Predictions of a model fitted to DFT for known or invented materials.

At the ML-r²SCAN with HSE06 band edges level, Gd5Si3 on AlN(10-10) (remark: this method failed a lab check; 4f levels left out) shows an electron barrier of 2.38 eV.

According to ML-r²SCAN with HSE06 band edges, the ZrIr2/InAs(100) contact (remark: this method failed a lab check) has an electron barrier of -0.41 eV.

According to ML-r²SCAN with HSE06 band edges, the Yb3Ge5/Si(111) contact, with segregated Sb (remark: this method failed a lab check) has an electron barrier of 0.21 eV.

At the ML-r²SCAN with HSE06 band edges level, the α-FeSi2/Ge(100) contact (remark: this method failed a lab check) shows an electron barrier of 0.65 eV.